Machine-learning estimates for real and hypothetical materials (not simulated directly)

Q: What does ML-r²SCAN+rVV10 give for SrAgSCl in R-3m?
A: The CBM effective mass is 0.37 mₑ.

Q: What does ML-r²SCAN+U give for Mn$_{2}$Nb$_{3}$V$_{3}$Fe$_{2}$O$_{19}$ in I$\bar{4}$3m?
A: The CBM effective mass is 8.2 mₑ.